- As32Sb6Se62 glass: ML-HSE06 (remark: a learned potential made the glass) estimated band gap Eg excluding band-tail states 2.10 eV
- amorphous Si64Ti36 oxide: ML-HSE06 (remark: a learned potential made the glass) estimated Eg including tail states 4.70 eV
- Ge22Te58Se20 glass: ML-r²SCAN+D3 (remark: a learned potential made the glass) estimated band gap Eg excluding band-tail states 1.08 eV
- Ge18As5Te30S47 glass: ML-r²SCAN+D3 (remark: a learned potential made the glass) estimated band gap Eg excluding band-tail states 1.52 eV
- 53MgO·26.5Y2O3·14.6SiO2·6Ta2O5 glass: ML-r2SCAN (remark: a learned potential made the glass) estimated Eg including tail states 4.08 eV
- La9As31Te41Se19 glass: ML-r²SCAN+D3 (remark: a learned potential made the glass) estimated band gap Eg excluding band-tail states 1.24 eV
- Ga11Si14Sb39Te36 glass: ML-HSE06 (remark: a learned potential made the glass) estimated band gap Eg excluding band-tail states 1.34 eV
- Ge11Sb31Te58 glass: ML-HSE06 (remark: a learned potential made the glass) estimated band gap Eg excluding band-tail states 1.21 eV
- Ta0.69Sc0.31O1.539N0.434 glass: ML-r2SCAN (remark: a learned potential made the glass) estimated Eg including tail states 2.83 eV
- Ga0.73Sc0.27O0.879N0.414 glass: ML-r2SCAN (remark: a learned potential made the glass) estimated Eg including tail states 2.60 eV
- Ge24Si10As18Se48 glass: ML-r²SCAN+D3 (remark: a learned potential made the glass) estimated band gap Eg excluding band-tail states 1.58 eV
- Ge31Sb15Se17S37 glass: ML-r²SCAN+D3 (remark: a learned potential made the glass) estimated band gap Eg excluding band-tail states 1.62 eV
- amorphous S62Y38 oxide: ML-r2SCAN (remark: a learned potential made the glass) estimated Eg including tail states 4.45 eV
- 83.7SiO2·16.3Y2O3 glass: ML-r2SCAN (remark: a learned potential made the glass) estimated Eg including tail states 4.74 eV
- 46.2SiO2·38.2MgO·15.6Y2O3 glass: ML-r2SCAN (remark: a learned potential made the glass) estimated Eg including tail states 4.44 eV
- Te61S39 glass: ML-HSE06 (remark: a learned potential made the glass) estimated band gap Eg excluding band-tail states 1.33 eV